Predictions of a model fitted to DFT for known or invented materials (not first-principles results).

rock-salt TbN (100) covered by orthorhombic antiperovskite Ba3GeO (010) | ML-r2SCAN+rVV10 with HSE06 band edges (remark: 4f levels left out) | VBM of Ba3GeO relative to TbN: 0.90 eV
cubic SiC2N4 (111) covered by cubic BaF2 (111) | ML-r2SCAN+rVV10 with HSE06 band edges | VBM of BaF2 relative to SiC2N4: -2.72 eV
cubic GaAs (110) covered by hexagonal BeO (11-20) | ML-r2SCAN+rVV10 with HSE06 band edges | VBM of BeO relative to GaAs: -3.85 eV
monoclinic BiVO4 (11-1) covered by trigonal BiPO4 (10-10) | ML-r2SCAN+rVV10 with HSE06 band edges | VBM of BiPO4 relative to BiVO4: -1.30 eV
cubic SrTiO3 (110) covered by trigonal Ag2BaS2 (10-11) | ML-r2SCAN+rVV10 with HSE06 band edges | VBM of Ag2BaS2 relative to SrTiO3: 1.92 eV
P-3m1 MgBr2(0001) on F-43m CdS(110) | ML-r2SCAN+rVV10 with HSE06 band edges | VBM of MgBr2 relative to CdS: -1.43 eV
orthorhombic Sb2S3 (100) covered by tetragonal TeO2 (110) | ML-r2SCAN+rVV10 with HSE06 band edges | VBM of TeO2 relative to Sb2S3: -0.79 eV
cubic Rb2Se (111) covered by fluorite CaF2 (111) | ML-r2SCAN+rVV10 with HSE06 band edges | VBM of CaF2 relative to Rb2Se: -5.63 eV
hexagonal MoTe2 (0001) covered by orthorhombic K2S3 (010) | ML-r2SCAN+rVV10 with HSE06 band edges | VBM of K2S3 relative to MoTe2: 0.16 eV
orthorhombic SrGd2O4 (001) covered by cubic CaS (100) | ML-r2SCAN+rVV10 with HSE06 band edges (remark: 4f levels left out) | VBM of CaS relative to SrGd2O4: 1.00 eV
Ima2 Sr2In2O5(100) on P3121 GeO2(01-11), fit 2 | ML-r2SCAN+rVV10 with HSE06 band edges | VBM of Sr2In2O5 relative to GeO2: 3.59 eV
monoclinic ScAl3N4 (010) [wurtzite (11-20)] covered by cubic Ag2O (110) | ML-r2SCAN+rVV10 with HSE06 band edges | VBM of Ag2O relative to ScAl3N4: 0.52 eV